Estimated by a model fitted to DFT

formula & space group & system & method & remark & result \\
\hline
bixbyite In2O3 & Ia-3 & interstitial chlorine beside zinc on the indium site & ML-estimated HSE06 & - & pair binding energy (Zn_In(0) + Cl_i(+1) → Zn_In–Cl_i(+1)) 0.62 eV \\
rock-salt MgO & - & O vacancy next to an extra, interstitial Fe atom & estimated HSE06 & - & association energy for v_O(+2) + Fe_i(+2) → v_O–Fe_i(+4) -1.26 eV \\
4H-SiC & - & Be occupying one C site with the H interstitial as its nearest neighbour & ML-HSE06 & - & binding energy when E_F lies at the valence band's top 1.29 eV \\
monoclinic zirconium(IV) oxide & No. 14 & vanadium at an interstitial site paired with niobium on the zirconium site & ML-estimated HSE06 & - & E$_{b}$ ((Nb$_\text{Zr}$-vanadium$_\text{i}$)$^{0}$ formed from Nb$_\text{Zr}^{0}$ + vanadium$_\text{i}^{0}$, > 0 is attractive) 0.59 eV \\
2H-WS2 & P63/mmc & F_S substitutional defect immediately neighbouring a single N interstitial & estimated HSE06 & - & equilibrium binding energy at the valence band's top 0.29 eV \\
diamond cubic Si & Fd-3m & Pd on Si's site next to interstitial vanadium (V, which isn't a vacancy) & ML-predicted hybrid DFT (HSE06) & - & binding energy (positive if they attract) (Pd_Si(0) + vanadium_i(+1) → Pd_Si–vanadium_i(+1)) 1.26 eV \\
monoclinic HfO2 & P21/c & nearest-neighbor pair of a N interstitial and Na on the Hf site & estimated HSE06 & shallow levels aren't counted & transition level above valence band (-2/-4) 3.6 eV \\
zircon, ZrSiO4 & - & complex of a Te atom occupying an O site and an extra, interstitial F atom & ML-estimated HSE06 & - & energy lowering upon pairing, Te_O(+3) + F_i(+1) → Te_O–F_i(+4) 2.39 eV \\
cubic BN & - & substitutional Al on the B site immediately neighbouring the Fe interstitial & ML-HSE06 & shallow levels aren't counted & E(+1/0) − E_VBM 3.9 eV \\
2H-AlN & - & Ta on Al's site next to a vacancy of Al & ML-HSE06 & - & fixed-charge binding energy for Ta_Al(+2) + v_Al(-1) → Ta_Al–v_Al(+1) 2.03 eV \\
diamond & - & substitutional Sr on the C sublattice diffusing with a C vacancy with charge +2 & ML-estimated r2SCAN & - & migration barrier 8.56 eV \\
GeO2 & P42/mnm & Cd atom at an interstitial site in charge state 0, rutile & ML-estimated r2SCAN & - & migration barrier 0.37 eV \\
hexagonal La2O3 & P-3m1 & nearest-neighbour configuration of Ta occupying one La site and the V_O defect & ML-predicted HSE06 & - & charge-conserving binding energy for Ta_La(-2) + v_O(-1) → Ta_La–v_O(-3) 0.85 eV \\
rutile TiO2 & - & F interstitial adjacent to an extra Li atom between lattice sites & ML-predicted HSE06 & shallow levels aren't counted & thermodynamic charge transition level (+1/0) from the valence band 0.67 eV \\
wurtzite GaN & - & Mg-on-Ga substitution adjacent to Hf at a site normally held by Ga & surrogate HSE06 & - & binding energy (positive if they attract) (between neutral defects) 3.61 eV \\
InGaZnO4 & P2/m & Ti on Zn's site next to interstitial Be, an ordered alloy & estimated HSE06 & shallow levels aren't counted & +4/+2 level, VBM-referenced 2.75 eV \\